ML-r2SCAN+rVV10 predicts that CeSbTe₃ (No. 160) has a B_0 of 29.2 GPa.
ML-HSE06 + spin-orbit coupling predicts that a GaAsSb (62.5% Sb)/In₀.₅Al₀.₄₃₇₅Ga₀.₀₆₂₅As heterostructure, strained to In₀.₈₁Al₀.₁₉As (001) (remark: this method failed a lab check) has a VBO (GaAs₀.₃₇₅Sb₀.₆₂₅ relative to In₀.₅Al₀.₄₃₇₅Ga₀.₀₆₂₅As) of 0.63 eV.
an ML model of the study of a defect (r2SCAN, against HSE06's band edges) gives silicon substituting for aluminum in ordered In₀.₂₅Al₀.₇₅As (No. 215) (remark: further charges may be stable) a ΔE_f of the defect at midgap under optimal growth conditions for its formation of 0.42 eV.
an ML model of the study of adsorption in HSE06 (starting from r2SCAN's structures) predicts that the (11-22) surface of Nb2Ni3Mg (P63/mmc) has an E_ads of OH (HSE06) of -1.75 eV.
an ML model of the study of adsorption in HSE06+D4 (starting from r2SCAN+rVV10's structures) gives the (011) surface of Li2CdCl4 (P-1) an E_ads of CO (HSE06+D4) of -0.30 eV.
ML-r2SCAN+D3 gives amorphous Si–S (44 at.% Si and 56 at.% S) (remark: a learned potential made the glass) a formation energy of -0.47 eV/atom.
an ML model of the study of adsorption in HSE06 (starting from r2SCAN's structures) gives the HfNbSn (1 0 0) surface (No. 64) an E_ads of H₂O (HSE06) of -0.74 eV.
ML-DFT-r2SCAN predicts that Na₄RuGe (No. 129) has a B_0 of 15.7 GPa.
ML-r2SCAN+rVV10 predicts that the Rb₈Be₂ZnAs₂Se₄ (1 -2 1) surface (No. 1) has an ionization potential (IP) of 2.71 eV.
ML-r2SCAN+rVV10 predicts that CaTe (100) grown on CdO (100) (remark: this method failed a lab check) has a W_sep of 0.74 J m-2.
ML-r2SCAN+rVV10 gives Sc (0001)/CaTiO₃ (100) (remark: this method failed a lab check) a W_sep of 2.64 J m-2.
ML-HSE06 + spin-orbit coupling gives In0.4375Al0.5625As/InP on In0.75Al0.25As(001) (remark: this method failed a lab check) a VBO (In₀.₄₃₇₅Al₀.₅₆₂₅As relative to InP) of 0.15 eV.